Machine-learning estimates, not calculations

- BN (F-43m), As on N's site next to interstitial Na: estimated DFT-HSE06 association energy (As(N)^• + Na(i)^• ⇌ (As(N)-Na(i))^••, energy cost of separating the pair) -0.44 eV
- cubic GaSb, Te(Sb)-S(Sb) pair: ML-DFT-HSE06 (remark: shallow levels aren't counted) transition level ε(2+/0) measured from the VBM 0.49 eV
- ordered Hf0.5Zr0.5O2 (#7), Mg(Zr)-Ca(Hf) pair, atomically ordered alloy: ML-estimated DFT-HSE06 association energy (Fermi level at the conduction band minimum, energy cost of separating the pair) -0.54 eV
- diamond-cubic Ge, Te(Ge)-S(Ge) pair: ML-DFT-HSE06 association energy (S(Ge)^× + Te(Ge)^•• + 2 e⁻ ⇌ (S(Ge)-Te(Ge))^×, energy cost of separating the pair) 1.67 eV
- wurtzite AlN, iron diffusing interstitially, singly positive: ML-DFT-r2SCAN migration barrier 1.22 eV
- MgO (Fm-3m), Ni on Mg's site next to Sr on Mg's site: estimated DFT-HSE06 (remark: shallow levels aren't counted) transition level ε(2+/+) measured from the VBM 0.41 eV
- β-Si3N4, Sn(Si)-Al(Si) pair: ML-predicted DFT-HSE06 association energy (Al(Si)^× + Sn(Si)^× ⇌ (Al(Si)-Sn(Si))^×, energy cost of separating the pair) 0 eV
- C (Fd-3m), Mo on C's site next to interstitial Fe: ML-predicted DFT-HSE06 association energy (Mo(C)^× + Fe(i)′ ⇌ (Mo(C)-Fe(i))′, energy cost of separating the pair) 2.87 eV
- monoclinic Ga2O3, Li(i)-Se(O) pair: ML-predicted DFT-HSE06 association energy (neutral pair from neutral constituents, energy cost of separating the pair) 0.07 eV
- sapphire (Al2O3), Ti(Al)-Na(Al) pair: ML-DFT-HSE06 association energy (Na(Al)^• + Ti(Al)^• ⇌ (Na(Al)-Ti(Al))^••, energy cost of separating the pair) 0.08 eV
- tetragonal SnO, hafnium diffusing interstitially, net charge +4: estimated DFT-r2SCAN migration barrier 1.35 eV
- cubic BAs (F-43m), C on As's site next to Cu on B's site: surrogate DFT-HSE06 association energy (C(As)′ + Cu(B)^× ⇌ (C(As)-Cu(B))′, energy cost of separating the pair) 0.66 eV
- monoclinic HfO2 (#14), W(Hf)-Ni(Hf) pair: ML-DFT-HSE06 (remark: shallow levels aren't counted) transition level ε(3-/4-) measured from the VBM 5.38 eV
- fluorite-type CaF2, zirconium diffusing interstitially, net charge +4: estimated DFT-r2SCAN migration barrier 2.96 eV
- monoclinic ZrO2, selenium–vacancy pair moving on the oxygen sublattice, net charge 0: estimated DFT-r2SCAN migration barrier 2.78 eV
- ordered zinc-blende In0.5Ga0.5As, manganese diffusing interstitially, singly positive: estimated DFT-HSE06 migration barrier 0.46 eV